Estimates for ideal, clean interfaces

Within ML-r2SCAN+rVV10, cubic RuS2(100) with a monoclinic Al2O3(100) overlayer is found to have a work of separation of 0.49 J m⁻². Pm-3m FeNi3(100) on P6222 NbSi2(10-11) was studied in ML-r2SCAN+rVV10, where its work of separation equals 4.85 J m⁻². Within ML-r2SCAN+rVV10, tetragonal SrMoO4(101) with a TiSi2(001) [Cmcm] overlayer (remark: this method failed a lab check: work of separation) is found to have a work of separation of 0.69 J m⁻². orthorhombic perovskite NdScO3(100) with a cubic ZnAl2O4(110) overlayer was studied in ML-r2SCAN+rVV10, where its work of separation equals 3 J m⁻². P63/mmc Ti2GaC(0001) on P42/mnm SnO2(100) was studied in ML-r2SCAN+rVV10 (remark: this method failed a lab check: work of separation), where its work of separation equals 5.29 J m⁻². Within ML-r2SCAN+rVV10, orthorhombic Zr2Se(100) with a cubic HfW2(110) overlayer is found to have a work of separation of 2.88 J m⁻². cubic ScSe(100) with a tetragonal Pt3Ge(112) overlayer was studied in ML-r2SCAN+rVV10, where its work of separation equals 2.43 J m⁻². Within ML-r2SCAN+rVV10, rhombohedral RbDyO2(0001) with a hexagonal NbSe2(0001) overlayer (remark: this method failed a lab check: work of separation) is found to have a work of separation of 0.48 J m⁻². P63/mmc ScAl3C3(0001) on P42/mnm MgF2(110) was studied in ML-r2SCAN+rVV10, where its work of separation equals 1.08 J m⁻². Within ML-r2SCAN+rVV10, P-3m1 Ta2C(10-10) on Fd-3m ZnCr2O4(111) (remark: this method failed a lab check: work of separation) is found to have a work of separation of 3.57 J m⁻². La(111)/molybdenum disilicide-type WSi2(101) was studied in ML-r2SCAN+rVV10 (remark: this method has passed no lab check, and failed one on pairs that react), where its work of separation equals 3.15 J m⁻². Cmcm Pd3S(001) on P-31c Ti6O(0001) was studied in ML-r2SCAN+rVV10, where its work of separation equals 4.23 J m⁻². Within ML-r2SCAN+rVV10, zircon-type HfSiO4(101) with a cubic MgPd(110) overlayer (remark: this method failed a lab check: work of separation) is found to have a work of separation of 1.73 J m⁻². Within ML-r2SCAN+rVV10, Pmmn RuB2(001) on P3121 BeF2(10-11) (remark: this method failed a lab check: work of separation) is found to have a work of separation of 0.94 J m⁻². orthorhombic CaTi2O4(001) with a body-centered cubic V(100) overlayer was studied in ML-r2SCAN+rVV10, where its work of separation equals 2.84 J m⁻². Within ML-r2SCAN+rVV10, P63/mmc Tm(0001) on Fd-3m NdMg2(100) is found to have a work of separation of 2.14 J m⁻². I4/mcm Ta2Si(101) on Fm-3m Cu(100) was studied in ML-r2SCAN+rVV10, where its work of separation equals 3.87 J m⁻². P6/mmm FeSn(20-21) on Pbca HfO2(010) was studied in ML-r2SCAN+rVV10 (remark: this method failed a lab check: work of separation), where its work of separation equals 0.98 J m⁻². P63/mmc ZrNi3(10-10) on Fm-3m InTe(100) was studied in ML-r2SCAN+rVV10, where its work of separation equals 2.15 J m⁻². Within ML-r2SCAN+rVV10, tetragonal Hf2Ge(112) with a hexagonal Zr(0001) overlayer is found to have a work of separation of 4.12 J m⁻². orthorhombic AlGaN2(100) [wurtzite (11-20)] with a hexagonal BaAg5(11-21) overlayer was studied in ML-r2SCAN+rVV10 (remark: this method failed a lab check: work of separation), where its work of separation equals 1.3 J m⁻². I4/mmm TaNi2(001) on P-62m Pt2Ge(10-11) was studied in ML-r2SCAN+rVV10, where its work of separation equals 4.06 J m⁻². hexagonal Ho(10-10) with a hexagonal Mg(0001) overlayer was studied in ML-r2SCAN+rVV10, where its work of separation equals 1.85 J m⁻². Within ML-r2SCAN+rVV10, rhombohedral KErS2(10-14) with a face-centered cubic Au(111) overlayer (remark: this method failed a lab check: work of separation) is found to have a work of separation of 0.88 J m⁻².